Estimates, from a fitted model

For each compound: ML-estimated band gap [electronvolts]; ML-estimated electronic permittivity
CsCrP₂S₆: 1.8 5.0
Gd₀.₆As₁.₄Se₂.₇₃S₀.₂₇: 1.2 12
MgScO(NO₃): 3.4 3.2
SbP₄HO₁₂: 5.1 2.8
TiNO: 1.7 8
MgMn₄.₉Co₀.₁O₈: 2.1 4.8
Y₀.₁₆Fe₀.₈₄N: 0.35 13
SbSnNO3: 2.7 4.3